Machine-learning estimates, not calculations

rock salt MgO, complex formed by an As dopant on an O site and a B dopant on a Mg site / ML-predicted HSE06 hybrid DFT (remark: shallow levels aren't counted) / (2+/+) defect level above the top of the valence band 1.99 eV
tetragonal TiO2 [P42/mnm], Mn_i migration, rutile, +3 charge state / ML-estimated r2SCAN meta-GGA / migration barrier 0.88 eV
wurtzite GaN [P63mc], complex formed by a N monovacancy and a native Ga interstitial / ML-estimated HSE06 hybrid DFT / complex binding energy (neutral pair from neutral constituents, positive if bound) 3.39 eV
hexagonal SiC [P63mc], C-vacancy-assisted migration of C-site Y, 4H, +3 charge state / ML-estimated r2SCAN meta-GGA / migration barrier 4.49 eV
β-Ga2O3 [C2/m], complex formed by a Mo dopant on a Ga site and a Ti dopant on a Ga site / surrogate HSE06 hybrid DFT / complex binding energy (Mo_Ga^•• + Ti_Ga^• ⇌ (Mo_Ga-Ti_Ga)^•••, positive if bound) -0.69 eV
α-Al2O3 [R-3c], Li on Al's site next to Mg on Al's site / surrogate HSE06 hybrid DFT / complex binding energy (Li_Al^• + Mg_Al^× ⇌ (Li_Al-Mg_Al)^•, positive if bound) 0.74 eV
cubic Y2O3 [Ia-3], Si on Y's site next to interstitial Mn / ML-HSE06 hybrid DFT / complex binding energy (Si_Y^• + Mn_i^• ⇌ (Si_Y-Mn_i)^••, positive if bound) 0.96 eV
2H-WSe2 [P63/mmc], complex formed by a Se monovacancy and Li in an interstitial position / ML-estimated HSE06 hybrid DFT / complex binding energy (EF at midgap, positive if bound) 0.42 eV
baddeleyite (ZrO2), complex formed by a Ga dopant on a Zr site and Mn in an interstitial position / ML-predicted HSE06 hybrid DFT (remark: shallow levels aren't counted) / (3+/2+) defect level below the bottom of the conduction band 3.69 eV
β-Si3N4, complex formed by a Ga dopant on a N site and H in an interstitial position / ML-HSE06 hybrid DFT / complex binding energy (neutral pair from neutral constituents, positive if bound) 1.71 eV
h-BN [P63/mmc], Br on N's site next to La on B's site / ML-estimated HSE06 hybrid DFT / complex binding energy (Br_N^• + La_B^× ⇌ (Br_N-La_B)^•, positive if bound) 2.17 eV
cubic C [Fd-3m], C-vacancy-assisted migration of C-site Hf, diamond-cubic, +2 charge state / ML-predicted r2SCAN meta-GGA / migration barrier 9.31 eV
cubic ordered Si0.5Ge0.5 [F-43m], interstitial vanadium diffusion, ordered zinc-blende, +1 charge state / surrogate r2SCAN meta-GGA / migration barrier 1.08 eV
diamond-cubic Ge [Fd-3m], Ga on Ge's site next to Te on Ge's site / estimated HSE06 hybrid DFT / complex binding energy (neutral pair from neutral constituents, positive if bound) 1.58 eV
monoclinic HfO2 [P21/c], complex formed by a Hf monovacancy and a native O interstitial / ML-estimated HSE06 hybrid DFT / complex binding energy (V_Hf^× + O_i^• ⇌ (V_Hf-O_i)^•, positive if bound) 2.09 eV
sinoite (Si2N2O), complex formed by a P dopant on a Si site and a S dopant on a N site / ML-estimated HSE06 hybrid DFT / complex binding energy (P_Si′ + S_N^• ⇌ (P_Si-S_N)^×, positive if bound) 2.28 eV
alpha-quartz SiO2 [P3221], Na on Si's site next to Sb on Si's site / ML-HSE06 hybrid DFT (remark: shallow levels aren't counted) / (−/2−) defect level above the top of the valence band 3.24 eV
wurtzite AlN [P63mc], aluminum divacancy / surrogate HSE06 hybrid DFT / complex binding energy (V_Al′ + V_Al^× ⇌ (V_Al-V_Al)′, positive if bound) 0.78 eV
tetragonal SrTiO3 [I4/mcm], complex formed by a Ca dopant on a Ti site and a Ga dopant on an O site / ML-predicted HSE06 hybrid DFT / complex binding energy (Ca_Ti′′ + Ga_O^••••• ⇌ (Ca_Ti-Ga_O)^•••, positive if bound) 0.93 eV
zinc blende ZnS, complex formed by a C dopant on a S site and a La dopant on a Zn site / ML-estimated HSE06 hybrid DFT (remark: shallow levels aren't counted) / (+/0) defect level above the top of the valence band 0.66 eV
Si-I, complex formed by S at a substitutional site and Cr in an interstitial position / ML-HSE06 hybrid DFT (remark: shallow levels aren't counted) / (+/0) defect level above the top of the valence band 0.97 eV
SnO [P4/nmm], Ge migration by the interstitial mechanism, tetragonal, charge +4 / ML-estimated r2SCAN meta-GGA / migration barrier 1.19 eV